# Learned estimates of DFT results (not first-principles results)

ML-r2SCAN+rVV10 with HSE06 band edges gives F-43m ZnS(100) on R-3m Sb2Te3(0001) a conduction offset (film less substrate) of 2.59 eV. ML-r2SCAN+rVV10 with HSE06 band edges gives Fm-3m SrF2(110) on Fm-3m PbS(100) a conduction offset (film less substrate) of 3.55 eV. ML-r2SCAN+rVV10 with HSE06 band edges predicts that P-3m1 AgScSe2(0001) on P41212 TeO2(100) has a conduction offset (film less substrate) of -0.39 eV. ML-r2SCAN+rVV10 with HSE06 band edges predicts that CaZn2P2(0001) covered by AgCuS(100) has a conduction offset (film less substrate) of -0.54 eV. ML-r2SCAN+rVV10 with HSE06 band edges gives Pnma SrGd2O4(001) on P63/m LaBr3(10-11) (remark: 4f levels left out) a conduction offset (film less substrate) of 0.80 eV. ML-r2SCAN+rVV10 with HSE06 band edges gives P-3m1 Pr2O2S(0001) on R3m MoS2(0001) (remark: 4f levels left out) a conduction offset (film less substrate) of 2.35 eV. ML-r2SCAN+rVV10 with HSE06 band edges predicts that B(11-20) covered by tetragonal ZrO2(100) has a conduction offset (film less substrate) of -0.80 eV. ML-r2SCAN+rVV10 with HSE06 band edges gives cubic CdS(111)A covered by KLaS2(0001) a conduction offset (film less substrate) of 1.03 eV. ML-r2SCAN+rVV10 with HSE06 band edges predicts that P-3m1 Ge2Sb2Te5(0001) on F-43m GaAs(111)B has a conduction offset (film less substrate) of -1.36 eV. ML-r2SCAN+rVV10 with HSE06 band edges gives GaP(110) covered by rhombohedral Al2O3(01-12) a conduction offset (film less substrate) of 2.42 eV. ML-r2SCAN+rVV10 with HSE06 band edges predicts that P42/mnm TiO2(100) on Pbcn Rh2O3(100), fit 2 has a conduction offset (film less substrate) of -0.38 eV. ML-r2SCAN+rVV10 with HSE06 band edges predicts that AlF3(01-12) covered by hexagonal BN(0001) has a conduction offset (film less substrate) of 1.95 eV. ML-r2SCAN+rVV10 with HSE06 band edges predicts that monoclinic Ga2O3(100) covered by Mg2GeO4(110) has a conduction offset (film less substrate) of 0.82 eV. ML-r2SCAN+rVV10 with HSE06 band edges predicts that Fm-3m NaCl(110) on P21/c TaON(100) has a conduction offset (film less substrate) of 2.43 eV. ML-r2SCAN+rVV10 with HSE06 band edges gives F-43m YNiSb(100) on P-62m CaP(10-10) a conduction offset (film less substrate) of -0.19 eV. ML-r2SCAN+rVV10 with HSE06 band edges gives Ga2AsP(001) [zincblende (100)] covered by Ga7Te10(01-12) a conduction offset (film less substrate) of -0.36 eV. ML-r2SCAN+rVV10 with HSE06 band edges predicts that SrAl4O7(001) covered by B(01-12) has a conduction offset (film less substrate) of 0.21 eV. ML-r2SCAN+rVV10 with HSE06 band edges gives Fm-3m LiF(100) on Pm-3m Na3OCl(100) a conduction offset (film less substrate) of 4.25 eV. ML-r2SCAN+rVV10 with HSE06 band edges predicts that ferroelectric orthorhombic ZrO2(100) covered by SnO2(100) has a conduction offset (film less substrate) of -2.63 eV. ML-r2SCAN+rVV10 with HSE06 band edges gives CdTe(110) covered by ZnSe(100), lattice match 2 a conduction offset (film less substrate) of 0.61 eV. ML-r2SCAN+rVV10 with HSE06 band edges gives AlP(110) covered by SrCaGe(001) a conduction offset (film less substrate) of 0.06 eV. ML-r2SCAN+rVV10 with HSE06 band edges gives ZnO(11-20) covered by MgBr2(0001) a conduction offset (film less substrate) of 1.77 eV. ML-r2SCAN+rVV10 with HSE06 band edges gives Zn2SiO4(21-31) covered by SrBi2O4(100) a conduction offset (film less substrate) of -0.37 eV. ML-r2SCAN+rVV10 with HSE06 band edges gives P42/mnm FeGa3(001) on Pn-3m Cu2O(111) a conduction offset (film less substrate) of -0.34 eV.